Rough figures, taken from calculations and perturbed at random

| formula | space group | case | theory | remark | result |
|---|---|---|---|---|---|
| wurtzite AlN | P63mc | B on Al's site next to B on Al's site | approximate HSE06 hybrid DFT | some electrons of B_Al–B_Al(-2) may be the host's own | E(-2/0) - E_VBM 5.5 eV |
| β-gallium oxide | - | La diffusing interstitially, q=+3 | approximate r2SCAN meta-GGA | r2SCAN's barrier changed by +0.32 eV from the smaller supercell to the larger, so it may not be converged in the cell's size; In r2SCAN a form with the displaced host atom further from the guest, or the host further rearranged, lies up to 0.8 eV below the lowest compact form; The r2SCAN search in 90 sites also met a path whose top is at only about 1.1 eV | migration barrier Em in the [0 1 0] direction 1.64 eV |
| monoclinic zirconia | P21/c, monoclinic | F_O-F_i complex | approximate HSE06 hybrid DFT | F_O–F_i can rearrange into a lower defect; F_i can rearrange into a lower defect | complex binding energy for F_O^{+1} + F_i^{-1} -> (F_O–F_i)^{0} (> 0 is attractive) 0.67 eV |
| sapphire (alumina) | - | La_Al-Y_Al complex | approximate HSE06 hybrid DFT | - | E(0/+1) - E_VBM 1.03 eV |
| zinc-blende gallium antimonide | - | Co diffusing interstitially, q=+1, unpaired electrons: 2 | approximate r2SCAN meta-GGA | The search reached its limit of time before it had tried every likely hop, so a lower path is likelier than usual | migration barrier in all three dimensions 0.51 eV |
| hexagonal germanium dioxide | - | Al_Ge-Si_Ge complex | approximate HSE06 hybrid DFT | - | complex binding energy for n-type limit, EF = Ec (> 0 is attractive) 0.18 eV |
| zinc-blende aluminum arsenide | - | Ga–vacancy pair moving on the Al sublattice, q=-3 | approximate r2SCAN meta-GGA | - | migration barrier in all three dimensions 2.33 eV |
| bixbyite indium oxide | - | N_O-Sn_In complex | approximate HSE06 hybrid DFT | - | complex binding energy for n-type limit, EF = Ec (> 0 is attractive) 0.73 eV |
| IGZO | P2/m, monoclinic | Zn_Ga, an ordered alloy | approximate HSE06 hybrid DFT | - | E(0/+1) - E_VBM 0.3 eV |
| cubic yttrium oxide | - | Ca_Y-V_Y complex | approximate HSE06 hybrid DFT | Ca_Y–v_Y(-4) may not be converged | E(-4/-3) - E_VBM 2.43 eV |
| wurtzite gallium nitride | P63mc, hexagonal | C_Ga-Li_Ga complex | approximate HSE06 hybrid DFT | - | E(0/+1) - E_VBM 0 eV |
| HfZrO4 | Pc | Si on Hf's site next to Si on Hf's site, an ordered alloy | approximate HSE06 hybrid DFT | the host may rearrange around Si_Hf–Si_Hf(+2) | complex binding energy for Fermi level at the host's own trapped hole's level (> 0 is attractive) 0.3 eV |
| ZnSe | F-43m | P migration by the interstitial mechanism, zinc-blende, charge +1 | approximate HSE06 hybrid DFT | - | migration barrier in all three dimensions 0.89 eV |
| calcium fluoride | Fm-3m, cubic | V_F-H_i complex | approximate HSE06 hybrid DFT | the atom fills the vacancy; at or just beyond a band edge in HSE06 | E(-2/0) - E_VBM 9.45 eV |
| hafnium oxide | Pca21, orthorhombic | Al_Hf-Ta_Hf complex | approximate HSE06 hybrid DFT | some electrons of Al_Hf–Ta_Hf(-4) may be the host's own; Al_Hf–Ta_Hf(-4) may not be converged; some electrons of Ta_Hf(-3) may be the host's own | complex binding energy for Al_Hf^{-1} + Ta_Hf^{-3} -> (Al_Hf–Ta_Hf)^{-4} (> 0 is attractive) -0.48 eV |
| rutile titanium dioxide | - | Ga_Ti-Ga_Ti complex | approximate HSE06 hybrid DFT | sensitive to the host's soft mode; Ga_Ti–Ga_Ti can rearrange into a lower defect | complex binding energy for Ga_Ti^{-1} + Ga_Ti^{-1} -> (Ga_Ti–Ga_Ti)^{-2} (> 0 is attractive) 0.44 eV |
| 4H-silicon carbide | - | S_C-H_i complex | approximate HSE06 hybrid DFT | - | complex binding energy for neutral pair from neutral constituents (> 0 is attractive) 2.81 eV |
| wurtzite beryllium oxide | - | F_O-H_i complex | approximate HSE06 hybrid DFT | - | complex binding energy for F_O^{+1} + H_i^{+1} -> (F_O–H_i)^{+2} (> 0 is attractive) -0.29 eV |
| hafnon (hafnium silicate) | - | Al_Si-Al_Si complex | approximate HSE06 hybrid DFT | the host may rearrange around Al_Si–Al_Si(+2); the host may rearrange around Al_Si–Al_Si(+1) | E_CBM - E(+1/+2) 7.69 eV |
| tetragonal strontium titanate | - | Ni diffusing interstitially, q=+2 | approximate r2SCAN meta-GGA | At the highest saddle the closed shell isn't the lowest electronic state; If the spin changes on the way, to 2 unpaired electrons, the barrier in r2SCAN could be as low as 1.77 eV; If the spin changes on the way, to 2 unpaired electrons, the barrier in HSE06 could be as low as 1.78 eV | migration barrier in all three dimensions 2.61 eV |
| zinc-blende ZnS | - | Al diffusing interstitially, q=+1 | approximate r2SCAN meta-GGA | - | migration barrier in all three dimensions 0.92 eV |
| diamond (carbon) | - | B_C-V_C complex | approximate HSE06 hybrid DFT | - | complex binding energy for B_C^{-1} + V_C^{+1} -> (B_C–V_C)^{0} (> 0 is attractive) 2.9 eV |
| cubic boron nitride | - | C_B-V_N complex | approximate HSE06 hybrid DFT | C_B–v_N can rearrange into a lower defect; at or just beyond a band edge in HSE06 | E(+2/+3) - E_VBM -0.12 eV |
| rock-salt titanium nitride | - | Ru–vacancy pair moving on the Ti sublattice | approximate r2SCAN meta-GGA | The lowest form has the vacancy as far from the guest as the definition allows, so they may repel, and be kept together only by the definition | migration barrier in all three dimensions 3.4 eV |
| bulk 2H-molybdenum disulfide | - | Zn diffusing interstitially, q=0 | approximate HSE06 hybrid DFT | - | energy barrier for migration within the (0 0 1) plane 0.91 eV |
| ZnTe | F-43m | B migration by the interstitial mechanism, zinc-blende, charge -1 | approximate r2SCAN meta-GGA | - | migration barrier in all three dimensions 0.72 eV |
| zinc-blende InP | F-43m | Be on In's site next to P on In's site | approximate HSE06 hybrid DFT | - | E(0/+1) - E_VBM 0.52 eV |
| bcc tungsten | - | Mo–vacancy pair moving on the W sublattice | approximate r2SCAN meta-GGA | - | migration barrier in all three dimensions 1.73 eV |
| zinc-blende Si0.5Ge0.5 | - | B_Si-H_i complex, an ordered alloy | approximate HSE06 hybrid DFT | B_Si–H_i(0) can rearrange into a lower defect; B_Si(-1) can rearrange into a lower defect | complex binding energy for B_Si^{-1} + H_i^{+1} -> (B_Si–H_i)^{0} (> 0 is attractive) 0.62 eV |
| magnesium oxide | Fm-3m, cubic | N_O-N_O complex | approximate HSE06 hybrid DFT | N_O–N_O(+4) may not be converged | E(+3/+4) - E_VBM 0.31 eV |
| cuprite cuprous oxide | - | Na diffusing interstitially, q=+1 | approximate r2SCAN meta-GGA | - | migration barrier in all three dimensions 0.15 eV |
| rhombohedral LaAlO3 | R-3c | Mg on Al's site next to Sr on La's site | approximate HSE06 hybrid DFT | - | complex binding energy for n-type limit, EF = Ec (> 0 is attractive) -0.19 eV |